Estimated by a model fitted to DFT

[ML-r2SCAN+rVV10] I4/mmm In(101) on Pca21 PtGeSe(010) (remark: this method failed a lab check: work of separation): work of interfacial separation = 1.06 J/m²
[ML-r2SCAN+rVV10] NiSi(111)/In(101) junction: work of interfacial separation = 2.28 J/m²
[ML-r2SCAN+rVV10] I41/amd Mo2N(001) on Cmce Ba2PdF6(100) (remark: this method failed a lab check: work of separation): work of interfacial separation = 1.43 J/m²
[ML-r2SCAN+rVV10] I41/amd Sn(110) on I4/mmm WSi2(110): work of interfacial separation = 1.88 J/m²